Predictions of a model fitted to DFT for real and hypothetical materials:

Calculations on non-crystalline Ge₀.₀₈Si₀.₁₆Se₀.₇₆ with ML-r²SCAN+D3 (remark: a learned potential made the glass) yield a ΔE_form of -0.22 eV per atom.